ML-r²SCAN+rVV10 gives a-Ba₀.₃₇As₀.₁₉Sb₀.₄₄ (remark: a learned potential made the glass) an energy of formation of -0.73 eV per atom.
ML-r²SCAN+rVV10 predicts that amorphous Mg54N41Si5 oxide (remark: a learned potential made the glass) has an energy of formation of -2.21 eV per atom.